Rough figures, taken from calculations and perturbed at random

Compound & Space group & System & Functional & Result \\
\hline
monoclinic HfO₂ & P2₁/c, monoclinic & Ti_{Hf}–Zr_{Hf} center & approximate DFT-HSE06 & pairing energy (positive = bound) for Ti_{Hf}′ + Zr_{Hf}× → (Ti_{Hf}–Zr_{Hf})′ -0.54 eV \\
α-quartz SiO2 & P3221 & C on O's site next to N on O's site & approximate DFT-HSE06 & E_CBM - E(0/+) 5.03 eV \\
α-Al2O3 & R-3c & Ca on Al's site next to Y on Al's site & approximate DFT-HSE06 & E_CBM - E(-/0) 6.97 eV \\